# Predictions of a model fitted to DFT for materials that may not exist (not first-principles results)

[ML-r2SCAN+rVV10] CaIn2Se4 in No. 66, temp. 300 K: median group velocity v_g of the heat carriers = 1.72 km/s
[ML-r2SCAN] YbRu2(BrO4)2 in No. 189: saturation magnetic polarisation J_s = 0.038 T
[ML-HSE06] Sr6Gd3Si4C2O18F9 in No. 44: electronic polarizability = 38.4 Å³ per formula unit
[ML-r2SCAN] ErGa3Si in No. 107: lowest plasma frequency ω_p = 4.51 eV